Machine-learning estimates for materials that may not exist:

According to an ML model of the study of adsorption in HSE06 (starting from r²SCAN+rVV10's structures), the (110) surface plane of zirconium molybdenum germanide (ZrMo4Ge2) (Pnnm) has an E_ads of CO (HSE06) of -2.2 eV.
At the ML model of the study of adsorption in HSE06 (starting from r²SCAN's structures) level, the (010) surface of MgS5 (Cmmm) shows a ΔE_H* (HSE06) of 0.8 eV.
At the ML-RPBE level, the (001) surface plane of intermetallic Ni3Ag2 (P4/nmm) shows a DFT-RPBE adsorption energy E_ads of O of 2.3 eV.
According to ML-RPBE, the (11-2) surface of CaBi2ZrS6 (P21/m) has a DFT-RPBE adsorption energy E_ads of H of 0.5 eV.
At the ML-r2SCAN level, the (010) surface plane of Li3B4O6N (Cc) shows a F adsorption energy (r2SCAN) of 0.2 eV.
At the ML-r2SCAN level, the (001) surface of VCr14Zn (Cmmm) shows an O adsorption energy (r2SCAN) of -1.9 eV.
According to ML-RPBE, the (101) surface plane of calcium tin arsenide (Ca4SnAs4) (Cc) has a DFT-RPBE adsorption energy E_ads of H of 0.0 eV.
At the ML-RPBE level, the (211) surface plane of intermetallic MgCoBi (F-43m) shows a DFT-RPBE adsorption energy E_ads of H of -0.4 eV.
At the ML model of the study of adsorption in HSE06 (starting from r²SCAN+rVV10's structures) level, the (110) surface plane of tungsten platinum phosphide (WPt5P) (P4/mmm) shows a ΔE_O* (HSE06) of -0.5 eV.
According to an ML model of the study of adsorption in HSE06+D4 (starting from r²SCAN's structures), the (0001) surface plane of calcium titanium oxide (CaTiO3) (R-3) has a HSE06-D4 Ead of H of 1.0 eV.
At the ML-RPBE level, the (10-2) surface plane of calcium nickel palladium oxide (CaNiPd2O6) (C2/c) shows an E_ads of OH (RPBE) of 0.4 eV.
According to an ML model of the study of adsorption in HSE06 (starting from r²SCAN's structures), the (410) surface plane of intermetallic Rh2Sn3 (Pnma) has an E_ads of CO (HSE06) of -1.5 eV.
At the ML model of the study of adsorption in HSE06+D4 (starting from r²SCAN's structures) level, the (10-1) surface plane of intermetallic Ag5Ni4Zn2 (P2/m) shows a HSE06-D4 Ead of Cl of -1.4 eV.
At the ML-r2SCAN level, the (111) surface plane of intermetallic Mn3In3Co2 (P42/mnm) shows a H adsorption energy (r2SCAN) of -0.6 eV.
At the ML-RPBE level, the (131) surface plane of titanium nitride (Ti3N4) (Cmcm) shows a DFT-RPBE adsorption energy E_ads of N of 1.0 eV.
According to ML-r2SCAN, the (111) surface plane of intermetallic MnPd7 (Fm-3m) has a H adsorption energy (r2SCAN) of -0.7 eV.
At the ML-r2SCAN level, the (0001) surface of SiAuAl2 (P-3m1) shows an adsorption energy of OOH calculated with the r²SCAN functional of 3.1 eV.
According to ML-RPBE, the (101) surface plane of intermetallic Nb2Ni3Zn (Fmmm) has an E_ads of H2O (RPBE) of -0.5 eV.
According to an ML model of the study of adsorption in HSE06 (starting from r²SCAN's structures), the (201) surface plane of gadolinium indium germanide (Gd2InGe2) (P4/mbm) has an E_ads of CO (HSE06) of -0.8 eV.
At the ML-BEEF-vdW, on RPBE's structures level, the (011) surface of Ti8C3O3N (P21/m) shows an energy of adsorption Ead of sulfur at the BEEF-vdW level of -3.2 eV.
According to an ML model of the study of adsorption in HSE06+D4 (starting from r²SCAN's structures), the (001) surface plane of intermetallic ScPd3Zn2 (Cmmm) has a HSE06-D4 Ead of H of -0.5 eV.
At the ML model of the study of adsorption in HSE06 (starting from r²SCAN+rVV10's structures) level, the (100) surface plane of intermetallic Ho2Ir3Ga9 (Cmcm) shows a ΔE_O* (HSE06) of -0.9 eV.
At the ML model of the study of adsorption in HSE06+D4 (starting from r²SCAN+rVV10's structures) level, the (012) surface of Ni4Ge3Ti (P21/m) shows a HSE06-D4 Ead of H of -0.6 eV.
According to ML-BEEF-vdW, on RPBE's structures, the (0001) surface of YTi2Ru9 (R-3m) has an energy of adsorption Ead of hydrogen at the BEEF-vdW level of -0.6 eV.
According to ML-r2SCAN, the (20-21) surface plane of CrZr5Si2O (P-3m1) has a H adsorption energy (r2SCAN) of -1.4 eV.
According to ML-RPBE, the (100) surface plane of strontium cobalt boride (SrCoB2) (P21/m) has a DFT-RPBE adsorption energy E_ads of N of -0.4 eV.
According to an ML model of the study of adsorption in HSE06 (starting from r²SCAN's structures), the (100) surface plane of iron aluminum vanadium oxide (FeAlVO5) (P21/c) has a ΔE_S* (HSE06) of 0.4 eV.
At the ML model of the study of adsorption in HSE06 (starting from r²SCAN's structures) level, the (001) surface plane of TaLa2N2S2 (I4/mmm) shows a ΔE_S* (HSE06) of 0.0 eV.
At the ML-RPBE level, the (101) surface plane of Sb6NbPdS (P4/nmm) shows a DFT-RPBE adsorption energy E_ads of H of 0.1 eV.
At the ML-RPBE level, the (102) surface plane of magnesium telluride (Mg3Te) (I-4) shows a DFT-RPBE adsorption energy E_ads of O of -2.1 eV.
At the ML model of the study of adsorption in HSE06+D4 (starting from r²SCAN's structures) level, the (100) surface plane of scandium iridium boride (ScIr4B4) (P42/n) shows a HSE06-D4 Ead of O of -1.2 eV.
At the ML-RPBE level, the (0001) surface plane of Zn2W2Ta5Ti2B16 (R-3m) shows a DFT-RPBE adsorption energy E_ads of H of -0.2 eV.